We used a machine-learned model to estimate what the named method would give for every value below; these are not calculations or measurements. Some random noise has been added.

We consider the NbAu2/Si (001) heterointerface hosting one gold atom in an interstitial position (remark: an idealized interface), for which the ML-predicted r2SCAN interfacial dopant segregation energy is -2.0 eV.
The short answer is that the ML-predicted HSE06 stepwise interstitial binding energy for an interstitial sulfur atom held at a monovacancy with one Al substituted in its first shell in diamond cubic Si (No. 227) (remark: all defects neutral) is about 4.85 eV.
The table lists the ML-predicted HSE06 complex binding energy (neutral pair from neutral constituents, energy cost of separating the pair) for a substitutional Nb atom adjacent to interstitial Zn in diamond cubic elemental silicon (Fd-3m) as about 3.1 eV.
We report the ML-predicted r2SCAN interface segregation energy (lowest-energy interface site minus semiconductor bulk site) for substitutional beryllium on the Ge site at the CaGe/Ge (110) interface (remark: an idealized interface) as -0.5 eV.
The minimum segregation energy (interface minus semiconductor interior, at the most favourable site) that ML-predicted r2SCAN assigns to one fluorine atom in an interstitial position in the interfacial region of PtGe2 (CaCl2 type)/Si (001) (remark: an idealized interface) is -1.3 eV.
In the case of a fluorine interstitial complexed with a manganese interstitial in CuAu-type InGaAs₂ (compositionally ordered alloy), the binding energy Eb (energy released on pairing) for neutral defects from ML-predicted HSE06 is about 1.3 eV.
In this work, the relaxed separation work for Ag (111) bonded to Ni2Si (210) with a sheet density of 9.7e14 oxygen atoms per cm² in between (remark: not checked against measurements) at the ML-predicted r2SCAN level is 0.70 J/m^2.
Method: ML-predicted r2SCAN; property: interfacial segregation energy; structure: CaPb3 on Si (001) with the Cr_i defect at the interface (remark: an idealized interface); value: -1.4 eV.
The interfacial segregation energy (energy at the preferred interface site, taking the semiconductor interior as zero) that ML-predicted r2SCAN assigns to arsenic on a host lattice site at the boundary between SiGe (001) and a film of a-Y2O3 (remark: an idealized interface; a learned potential made the glass) is -1.0 eV.
ML-predicted HSE06 | interstitial Na next to interstitial Ni in zinc-blende SiGe (F-43m, an ordered alloy) | complex binding energy (positive means attraction) for neutral defects | 0.9 eV
Density functional theory with ML-predicted HSE06 puts the pair binding energy (> 0 is attractive) for neutral defects for the Na_Si-Ag_Si associate in diamond cubic Si at 1.3 eV.
In the ML-predicted HSE06 description of Mo on Si's site next to interstitial vanadium in 3C-SiC (F-43m), the Eb (neutral defects, isolated defects minus complex) is 2.68 eV.
ML-predicted r2SCAN+rVV10 puts the impurity-modified work of separation for Mo-terminated Mo3Si (001) coated with CoAl (110), with 9.1 atoms of fluorine per square nanometre at the boundary (remark: this method has passed no lab check, and failed one on pairs that react) at 1.3 J/m^2.
